Rough figures, taken from calculations and perturbed at random

Task: estimate the approximate r2SCAN result for mobile interstitial Zr in the +1 charge state in ZnSe (zinc-blende, unpaired electrons: 3) (remark: The search reached its limit of time before it had tried every likely hop, so a lower path is likelier than usual; If the spin changes on the way, to 1 unpaired electrons, the barrier in r2SCAN could be as low as 0.78 eV).
Answer: migration enthalpy (in all three dimensions) 1.6 eV

Q: What does approximate HSE06 give for the O monovacancy as a nearest neighbour of interstitial H in rhombohedral LaAlO3 (R-3c) (remark: the atom fills the vacancy)?
A: The binding energy evaluated at the conduction band's bottom is 1.76 eV.

Q: What does approximate HSE06 give for nitrogen substituting for germanium paired with substitutional nitrogen on the germanium sublattice in germanium?
A: The binding energy (positive if they attract) (Fermi level at the valence band's top) is 1.38 eV.

Q: What does approximate HSE06 give for In on Si's site next to Se on Si's site in silicon?
A: The binding energy, neutral complex from neutral partners is 1.82 eV.

Q: What does approximate HSE06 give for a nearest-neighbor pair of a tantalum atom occupying a hafnium site and substitutional aluminum on the hafnium sublattice in monoclinic HfO2 (P21/c)?
A: The binding energy (positive if they attract) (Fermi level at the conduction band's bottom) is -0.19 eV.

Task: estimate the approximate HSE result for vanadium diffusing interstitially in fluorite-type calcium difluoride (Fm-3m) (charge state +3, unpaired electrons: 2) (remark: r2SCAN's barrier changed by -0.44 eV from the smaller supercell to the larger, so it may not be converged in the cell's size).
Answer: 3D migration barrier 2.78 eV

Q: What does approximate HSE06 give for the Al_Ge-N_O pair in rutile GeO2 (remark: Al_Ge–N_O(+4) may not be converged; Al_Ge–N_O(+3) has rearranged away from the named sites)?
A: The thermodynamic +4/+3 level above the valence band is 0.35 eV.

Q: What does approximate HSE06 give for a complex of a Te_P substitution and Te substituting for P in zinc-blende GaP?
A: The equilibrium binding energy at mid-gap is -0.1 eV.

Task: estimate the approximate HSE06 result for Ga at a Sb site in zinc-blende GaSb (remark: Ga_Sb(-1) may not be converged).
Answer: transition level above valence band (-1/-2) 0.47 eV

Task: estimate the approximate HSE06 result for a V_Ga vacancy paired with a vacant O site in crystalline InGaZnO4, with Ga and Zn ordered in rows.
Answer: transition level above valence band (0/-1) 1.23 eV

Q: What does approximate HSE06 give for a nearest-neighbor pair of interstitial H and a Hf_Y substitution in cubic Y2O3?
A: The 0/-1 thermodynamic level below the CBM is 0.16 eV.

Task: estimate the approximate HSE06 result for silicon replacing a zirconium atom beside a Ca_Zr substitution in monoclinic ZrO2 (P21/c) (remark: the host may rearrange around Ca_Zr–Si_Zr(0); the host may rearrange around Ca_Zr(0)).
Answer: pair binding energy (Ca_Zr(0) + Si_Zr(0) → Ca_Zr–Si_Zr(0)) 1.14 eV

Task: estimate the approximate HSE06 result for Be on the Ga sublattice immediately neighbouring substitutional As on the N site in wurtzite GaN (remark: As_N–Be_Ga can rearrange into a lower defect).
Answer: binding energy for E_F pinned at mid-gap 0.63 eV

Task: estimate the approximate HSE06 result for a N atom occupying an O site beside Hf replacing a La atom in hexagonal La2O3 (remark: the host may rearrange around Hf_La–N_O(+6); Hf_La–N_O(+6) may not be converged; the host may rearrange around N_O(+5); N_O(+5) may not be converged).
Answer: energy released by the reaction Hf_La(+1) + N_O(+5) → Hf_La–N_O(+6) 0.51 eV

Task: estimate the approximate r2SCAN result for mobile interstitial P with charge -1 in zinc-blende AlAs.
Answer: kinetic barrier to long-range diffusion (in all three dimensions) 1.26 eV

Task: estimate the approximate HSE06 result for the first-neighbour pair formed by Hf occupying one Al site and N on the O sublattice in θ-Al2O3.
Answer: binding energy of the complex formed via Hf_Al(+1) + N_O(+1) → Hf_Al–N_O(+2) -1.13 eV